Pt3Sn (111) bonded to Y2Si2O7 (110) by ML-r2SCAN+rVV10 (remark: this method failed a lab check) -> work of separation W_sep 0.97 J m⁻²
Ag(001) on Pt2Si(112) (ThH2 structure) by ML-r2SCAN+rVV10 (remark: this method failed a lab check) -> work of separation W_sep 2.40 J m⁻²
Mo (110) bonded to MoB2 (10−14) by ML-r2SCAN+rVV10 (remark: this method failed a lab check) -> work of separation W_sep 4.62 J m⁻²
Cd (0001) bonded to AlF3 (11−20) by ML-r2SCAN+rVV10 (remark: this method failed a lab check) -> work of separation W_sep 0.22 J m⁻²
Ni (111) bonded to B-terminated Ta2B (001) by ML-r2SCAN+rVV10 (remark: this method failed a lab check) -> work of separation W_sep 4.91 J m⁻²
Au(111) on TaB(101) (CrB structure) by ML-r2SCAN+rVV10 (remark: this method failed a lab check) -> work of separation W_sep 2.96 J m⁻²
Pt (001) bonded to N-terminated tungsten carbide-structured TaN (0001) by ML-r2SCAN+rVV10 (remark: this method failed a lab check) -> work of separation W_sep 3.11 J m⁻²
Bi (0001) bonded to Pd2Si (11−21) by ML-r2SCAN+rVV10 (remark: this method failed a lab check) -> work of separation W_sep 1.12 J m⁻²
Ba (110) bonded to C54-structured TiSi2 (010) by ML-r2SCAN+rVV10 (remark: this method failed a lab check) -> work of separation W_sep 1.73 J m⁻²
AgMg(110) on Al2O3(01−12) (corundum structure) by ML-r2SCAN+rVV10 (remark: this method failed a lab check) -> work of separation W_sep 1.25 J m⁻²
Cd (0001) bonded to Na2O (110) by ML-r2SCAN+rVV10 (remark: this method failed a lab check) -> work of separation W_sep 0.85 J m⁻²
Ag (111) bonded to HfC (110) by ML-r2SCAN+rVV10 (remark: this method failed a lab check) -> work of separation W_sep 2.61 J m⁻²
Pt3Sn (111) bonded to polar orthorhombic hafnia-structured HfO2 (110) by ML-r2SCAN+rVV10 (remark: this method failed a lab check) -> work of separation W_sep 1.55 J m⁻²
La (111) bonded to YVO4 (100) by ML-r2SCAN+rVV10 (remark: this method failed a lab check) -> work of separation W_sep 1.61 J m⁻²
Y (0001) bonded to La2SiO5 (100) by ML-r2SCAN+rVV10 (remark: this method failed a lab check) -> work of separation W_sep 1.48 J m⁻²
TiN(001) on IrO2(100) (rutile structure) by ML-r2SCAN+rVV10 (remark: this method failed a lab check) -> work of separation W_sep 3.15 J m⁻²
Re (0001) bonded to corundum-structured In2O3 (0001) by ML-r2SCAN+rVV10 (remark: this method failed a lab check) -> work of separation W_sep 1.54 J m⁻²
Ca (111) bonded to C54-structured TiSi2 (111) by ML-r2SCAN+rVV10 (remark: this method failed a lab check) -> work of separation W_sep 1.99 J m⁻²
Sr (001) bonded to BeAl2O4 (100) by ML-r2SCAN+rVV10 (remark: this method failed a lab check) -> work of separation W_sep 1.66 J m⁻²
Au (001) bonded to Ta3N5 (011) by ML-r2SCAN+rVV10 (remark: this method failed a lab check) -> work of separation W_sep 1.12 J m⁻²
Cu (001) bonded to Ta-terminated Ta2AlC (0001) by ML-r2SCAN+rVV10 (remark: this method failed a lab check) -> work of separation W_sep 4.46 J m⁻²
Pd(111) on Sc-ended ScB2(0001) (aluminium diboride structure) by ML-r2SCAN+rVV10 (remark: this method failed a lab check) -> work of separation W_sep 5.01 J m⁻²
Pb (111) bonded to Si2N2O (110) by ML-r2SCAN+rVV10 (remark: this method failed a lab check) -> work of separation W_sep 0.89 J m⁻²
W (110) bonded to Si2N2O (110) by ML-r2SCAN+rVV10 (remark: this method failed a lab check) -> work of separation W_sep 2.39 J m⁻²